ML-r²SCAN predicts that ordered Ti4Al0.125In0.875GeC2 (Immm, orthorhombic) has an optical dielectric constant (real part, 633 nm) of 5.
ML-r²SCAN predicts that IrPd2Ga8 (C2/m, monoclinic) has an optical dielectric constant (real part, 633 nm) of -5.